{"compound": "Cr₄As₂PSe", "space_group": "P2/m, #10", "method": "ML-r2SCAN meta-GGA", "E_f [eV per atom]": -0.57}
{"compound": "Cr₃(PO₄)₂", "space_group": "C2, #5", "method": "ML-r²SCAN+U", "E_f [eV per atom]": -2.32}
{"compound": "V₇Ge₄", "space_group": "P6₃/mmc, #194", "method": "ML-r2SCAN meta-GGA", "E_f [eV per atom]": -0.37}
{"compound": "Ti₄SnSiC₂", "space_group": "P6̄m2, #187", "method": "ML-r2SCAN meta-GGA", "E_f [eV per atom]": -0.82}